| formula | symmetry | case | method | remark | result |
|---|---|---|---|---|---|
| InGaTeO6 | P-31c | at 300 K | ML-r²SCAN | - | lattice thermal conductivity without isotope scattering 13.3 W/m·K |
| ReFeGe | P3m1 | (01-11) surface | ML-RPBE | - | energy of adsorption of CO (GGA-RPBE) -1.74 eV |
| SbAuS4 | I41/acd | - | ML-r²SCAN | without LO-TO splitting | top zone-centre optical mode 421 cm^-1 |
| melt-quenched amorphous As15Ga32Ge20Se33 | - | - | ML-r²SCAN+D3 | a learned potential made the glass | energy of formation (E_form) -0.32 eV/atom |
| Rh(001) on top of Ti-terminated Ti2SC(0001) | - | - | ML-r²SCAN+rVV10 | this method failed a lab check | interface separation energy 5.93 J m⁻² |
| Tb3Lu2S6 | C2/m | - | ML-r²SCAN | 4f levels left out | estimated band-gap energy 0.00 eV |
| Cu3IrO4 | P4122 | - | ML-r²SCAN | - | m_e* 3.7 mₑ |
| Mo(110) on OsB2(210) (ruthenium diboride structure) | - | - | ML-r²SCAN+rVV10 | this method failed a lab check | interface separation energy 4.52 J m⁻² |
| CaGe0.5Zr0.5O3/LaY0.5Al0.5O3 heterojunction, pseudomorphic on SrHf0.75Sn0.25O3(001) | - | - | an ML model of a dielectric-dependent hybrid + SOC | this method failed a lab check | VBO (first layer relative to the second layer) -0.41 eV |
| NiAl(110)/single-layer PtTe2 | - | - | ML-r²SCAN+rVV10 | - | work of adhesion W_adh for rigid separation 1.08 J m⁻² |
| Nb2KrF12 | C2/m | (11-2) surface | an ML model of the study of adsorption in HSE06+D4 (starting from r²SCAN's structures) | - | ΔE_ads of S (HSE06-D4) 1.27 eV |
| Pb(111) on top of BaF2(111) | - | - | ML-r²SCAN+rVV10 | this method failed a lab check | interface separation energy 0.29 J m⁻² |